Surrogate-model predictions

| Crystal | Functional | Remark | Result |
|---|---|---|---|
| P4_12_12 Ti5Si4(101)/Fm-3m Ir(110) interface | ML-estimated r²SCAN+rVV10 | - | work per unit area to separate the interface into two free surfaces 5.8 J m-2 |
| Pmn2_1 AgCd2GaS4(010)/P-3m1 La2O3(0001) interface | ML-estimated r²SCAN+rVV10 | - | work per unit area to separate the interface into two free surfaces 0.92 J m-2 |
| P-4m2 InGaAs2(112) [zincblende (110)] on P4mm BaTiO3(110) | ML-estimated r²SCAN+rVV10 | - | work per unit area to separate the interface into two free surfaces 1.15 J m-2 |
| P-3m1 CaZn2P2(0001)/P-3m1 MgCl2(0001) interface | ML-estimated r²SCAN+rVV10 | - | work per unit area to separate the interface into two free surfaces 0.19 J m-2 |
| Pm-3n V3Sn(111)/Pbcn Mo2C(101) interface | ML-estimated r²SCAN+rVV10 | - | work per unit area to separate the interface into two free surfaces 5.3 J m-2 |
| Fm-3m Cu(100)/R-3c Ga2O3(0001) interface | ML-estimated r²SCAN+rVV10 | this method failed a lab check: work of separation | work per unit area to separate the interface into two free surfaces 1.4 J m-2 |
| Pd(001) on TiO2-ended BaTiO3(001) (cubic perovskite structure) | ML-estimated r²SCAN+rVV10 | this method failed a lab check: a work of adhesion's change between two substrates | reversible work per unit area to separate the interface into two free surfaces 1.54 J m-2 |
| F-43m TiCoSb(100)/P4/nmm LaCuOS(001) interface | ML-estimated r²SCAN+rVV10 | - | work per unit area to separate the interface into two free surfaces 1.88 J m-2 |
| R-3m MoB2(01-12)/R-3m NiCl2(0001) interface | ML-estimated r²SCAN+rVV10 | this method failed a lab check: work of separation | work per unit area to separate the interface into two free surfaces 0.68 J m-2 |
| Zn(0001)/V-terminated aluminium diboride-structured VB2(0001) | ML-estimated r²SCAN+rVV10 | this method has passed no lab check, and failed one on pairs that react | reversible work per unit area to separate the interface into two free surfaces 3.52 J m-2 |
| P6/mmm VB2(10-11)/P6_3/mmc Sc2O2S(0001) interface | ML-estimated r²SCAN+rVV10 | this method failed a lab check: work of separation | work per unit area to separate the interface into two free surfaces 0.66 J m-2 |
| Pm-3m HfIr3(110)/Cmcm BaPdS2(010) interface | ML-estimated r²SCAN+rVV10 | this method failed a lab check: work of separation | work per unit area to separate the interface into two free surfaces 2.22 J m-2 |
| Fm-3m Pb(100) on Pnma MoGe2(101) | ML-estimated r²SCAN+rVV10 | - | work per unit area to separate the interface into two free surfaces 1.85 J m-2 |
| P6_3/mmc Co(0001)/I-4 Zr3Te(110) interface | ML-estimated r²SCAN+rVV10 | - | work per unit area to separate the interface into two free surfaces 4.16 J m-2 |
| Fm-3m YH2(111) on Cmcm Hf3AlN(010) | ML-estimated r²SCAN+rVV10 | - | work per unit area to separate the interface into two free surfaces 2.31 J m-2 |
| P63/mmc Zr(0001) on P21/m HfSe3(001) | ML-estimated r²SCAN+rVV10 | this method failed a lab check: work of separation | work per unit area to separate the interface into two free surfaces 2.43 J m-2 |
| P6_3/mmc Sr(0001)/Pm-3m Pd3Sn(111) interface | ML-estimated r²SCAN+rVV10 | - | work per unit area to separate the interface into two free surfaces 2.17 J m-2 |
| P42/mnm MgF2(110) on P21 Te2O5(001) | ML-estimated r²SCAN+rVV10 | - | work per unit area to separate the interface into two free surfaces 0.77 J m-2 |
| Fd-3m YPt2(100)/P6_3/mmc TiSe(10-10) interface | ML-estimated r²SCAN+rVV10 | - | work per unit area to separate the interface into two free surfaces 1.93 J m-2 |
| Fm-3m Ag(111)/Fm-3m Mg2Sn(111) interface | ML-estimated r²SCAN+rVV10 | this method failed a lab check: work of separation | work per unit area to separate the interface into two free surfaces 1.27 J m-2 |
| P6_3/mmc C(0001)/I4/mmm In(110) interface | ML-estimated r²SCAN+rVV10 | - | work per unit area to separate the interface into two free surfaces 0.3 J m-2 |
| Fm-3m NaI(110) on F-43m SiGe(110) | ML-estimated r²SCAN+rVV10 | - | work per unit area to separate the interface into two free surfaces 0.4 J m-2 |
| F-43m ZnTe(110)/P6_3mc BeO(10-10) interface | ML-estimated r²SCAN+rVV10 | - | work per unit area to separate the interface into two free surfaces 0.46 J m-2 |
| Im-3m Cr(100)/P6/mmm TaB2(10-11) interface | ML-estimated r²SCAN+rVV10 | - | work per unit area to separate the interface into two free surfaces 3.53 J m-2 |
| Cmcm Pd3Te2(010) on Fm-3m CdF2(110) | ML-estimated r²SCAN+rVV10 | this method failed a lab check: work of separation | work per unit area to separate the interface into two free surfaces 0.78 J m-2 |
| Fm-3m Au(100) on Ibam V6Si5(010) | ML-estimated r²SCAN+rVV10 | - | work per unit area to separate the interface into two free surfaces 3.18 J m-2 |
| P4/mmm PdHg(110)/Pnma Cr3C2(001) interface | ML-estimated r²SCAN+rVV10 | - | work per unit area to separate the interface into two free surfaces 2.74 J m-2 |
| P63/mmc Ti(0001) on P6222 TaGe2(10-10) | ML-estimated r²SCAN+rVV10 | - | work per unit area to separate the interface into two free surfaces 4.33 J m-2 |
| P4/mmm NbRu(111)/I4_1/amd YSi2(101) interface | ML-estimated r²SCAN+rVV10 | - | work per unit area to separate the interface into two free surfaces 4.26 J m-2 |
| Fd-3m C(111) on P-3m1 La2O3(0001) | ML-estimated r²SCAN+rVV10 | - | work per unit area to separate the interface into two free surfaces 2.3 J m-2 |
| Fm-3m Li3Sb(111)/Cmc2_1 Cs2Se3(110) interface | ML-estimated r²SCAN+rVV10 | - | work per unit area to separate the interface into two free surfaces 0.56 J m-2 |
| R-3m RbLaSe2(10-14)/P4_2/mnm MgH2(100) interface | ML-estimated r²SCAN+rVV10 | - | work per unit area to separate the interface into two free surfaces 0.6 J m-2 |